Properties predicted by machine learning for materials that may not exist:

ML-r²SCAN run on CsBaDyGe6Se11 in P-4 finished: ΔHf = -0.83 eV/atom
ML-r²SCAN run on O₅W₃ in P2₁/c finished: ΔHf = -1.85 eV/atom
ML-r²SCAN run on Al₈NiPdRu₆ in R3m finished: ΔHf = -0.74 eV/atom
ML-r2SCAN+rVV10 run on BrF₃₅NbRb₆Ta₅ in P1 finished: ΔHf = -3.45 eV/atom
ML-r²SCAN run on CuGeNiPtTe₈ in P2/m finished: ΔHf = -0.16 eV/atom
ML-r²SCAN run on CdF₄₈Sb₇Zn₈ in R3̄ finished: ΔHf = -2.49 eV/atom
ML-r²SCAN run on As₂LaNa₃ in P3̄m1 finished: ΔHf = -0.96 eV/atom
ML-r²SCAN run on BiGa2O6 in P42/mnm finished: ΔHf = -1.34 eV/atom
ML-r2SCAN+rVV10 run on H₂O₄PTl in P1̄ finished: ΔHf = -1.69 eV/atom
ML-r2SCAN+rVV10 run on MoSn₁₅Te₁₆ in Im3̄m finished: ΔHf = -0.22 eV/atom
ML-r2SCAN+rVV10 run on Fr3MoO5 in I4/mmm finished: ΔHf = -1.93 eV/atom
ML-r2SCAN+rVV10 run on AgHgIS in P3m1 finished: ΔHf = -0.18 eV/atom
ML-r²SCAN run on O₁₂P₃RbZr₂ in R3̄c finished: ΔHf = -3.00 eV/atom
ML-r2SCAN+rVV10 run on InSSc₂ in Cmcm finished: ΔHf = -1.34 eV/atom
ML-r2SCAN+rVV10 run on Ti4SnC3 in P63/mmc finished: ΔHf = -0.97 eV/atom
ML-r2SCAN+rVV10 run on Ag₂Ba₆Na₃RbSb₆ in P2 finished: ΔHf = -0.96 eV/atom